Estimated by a model fitted to DFT

{"compound": "cuprite Cu2O", "system": "S substituting for O as a nearest neighbour of Fe occupying one Cu site", "method": "estimated HSE06", "fixed-charge binding energy (q = 0) [eV]": 0.07}
{"compound": "wurtzite GaN", "system": "extra F atom between lattice sites adjacent to substitutional W on the Ga site", "method": "ML-predicted HSE06", "remark": "shallow levels aren't counted", "position of the +1/0 level above the VBM [eV]": 2.34}
{"compound": "Ge-I", "system": "Lu substituting for Ge beside Al in place of one Ge atom", "method": "ML-HSE06", "remark": "shallow levels aren't counted", "0/-2 ionization level above the VBM [eV]": 0.65}
{"compound": "bulk 2H-WSe2", "system": "+1 state of Cr interstitial", "method": "surrogate r2SCAN", "activation energy for migration [eV]": 1}
{"compound": "rutile GeO2", "space_group": "P42/mnm", "system": "substitutional Sc on the Ge sublattice beside a Be atom occupying a Ge site", "method": "surrogate HSE06", "defect-pair binding energy for Be_Ge(-2) + Sc_Ge(-1) → Be_Ge–Sc_Ge(-3) [eV]": -0.64}
{"compound": "wurtzite AlN", "system": "O interstitial with charge +2", "method": "ML-estimated r2SCAN", "hopping barrier for long-range diffusion [eV]": 2.14}
{"compound": "HfZrO4", "space_group": "Pc", "system": "Y_Hf-O_i pair, an ordered alloy", "method": "ML-estimated HSE06", "remark": "shallow levels aren't counted", "transition level above valence band (+2/+1) [eV]": 0.57}
{"compound": "baddeleyite-type HfO2", "system": "As_O-N_i pair", "method": "ML-HSE06", "remark": "shallow levels aren't counted", "+6/+4 level, VBM-referenced [eV]": 0.96}
{"compound": "zinc-blende ZnTe", "system": "complex of substitutional N on the Te site and P substituting for Zn at nearest-neighbour separation", "method": "ML-predicted HSE06", "remark": "shallow levels aren't counted", "0/-2 thermodynamic level below the CBM [eV]": 0.6}
{"compound": "diamond cubic Si", "space_group": "Fd-3m", "system": "interstitial F next to interstitial Na", "method": "ML-HSE06", "neutral-state association energy [eV]": 1.5}
{"compound": "alpha-SnO", "space_group": "P4/nmm", "system": "substitutional Nb on the Sn site paired with Ga substituting for Sn at nearest-neighbour distance", "method": "ML-estimated HSE06", "binding energy (positive if they attract) (Ga_Sn(-1) + Nb_Sn(+1) → Ga_Sn–Nb_Sn(0)) [eV]": 0.3}
{"compound": "alpha-Al2O3", "space_group": "R-3c", "system": "Be_Al substitutional defect adjacent to substitutional C on the Al site", "method": "ML-HSE06", "energy lowering upon pairing, Be_Al(+1) + C_Al(+2) → Be_Al–C_Al(+3) [eV]": 0.58}
{"compound": "hexagonal La2O3", "system": "substitutional K on the La site paired with substitutional C on the O site at nearest-neighbour distance", "method": "ML-estimated HSE06", "remark": "shallow levels aren't counted", "+4/+2 thermodynamic level (from VBM) [eV]": 2.88}
{"compound": "bixbyite In2O3", "space_group": "Ia-3", "system": "nearest-neighbour configuration of Mg occupying one In site and the S_O substitutional defect", "method": "surrogate HSE06", "remark": "shallow levels aren't counted", "ε(+5/+3) measured down from the conduction band edge [eV]": 1.5}
{"compound": "4H-SiC", "system": "Te_Si-V_C pair", "method": "estimated HSE06", "remark": "shallow levels aren't counted", "energy of the +2/+1 transition above the valence band top [eV]": 1.24}
{"compound": "c-BAs", "system": "Al on B's site next to La on B's site", "method": "ML-HSE06", "remark": "shallow levels aren't counted", "transition level for +1/0 relative to the VBM [eV]": 0.01}